formula & space group & method & remark & result \\
\hline
CoZn on amorphous HfO2 & - & ML-r2SCAN & a learned potential made the glass; this method failed a lab check & effective work function 3.8 eV \\
rubidium lithium cobalt fluoride (Rb2LiCo3F12) & R-3m & ML-r2SCAN & - & electron effective mass 14 m_e \\
P-43n Ag3PO4(110) on Pnma Sr2Sn(001) & - & ML-r2SCAN+rVV10 with HSE06 band edges & - & valence offset (film less substrate) -1.9 eV \\
amorphous SiO2/HfO2 gate stack with 75% Mo–25% Ta oxide dipole layer & - & ML-r2SCAN & a learned potential made the glass; this method failed a lab check; the HfO2 is largely crystalline & threshold shift -0.27 V \\
Rh2Si on 3C-SiC(001) & - & ML-r2SCAN & - & interface energy 1.4 J/m² \\
amorphous 69TiO2·19B2O3·11.9BaO & - & ML-r2SCAN with HSE06's shift & a learned potential made the glass; this method failed a lab check & predicted Tauc gap 4.2 eV \\
lithium scandium phosphide (LiScP) & P-62m & ML-r2SCAN & - & formation energy -1.1 eV/atom \\
Hf-Ag-Au compound Hf2AgAu3 & P4mm & ML-r2SCAN & - & predicted band gap 0.0 eV \\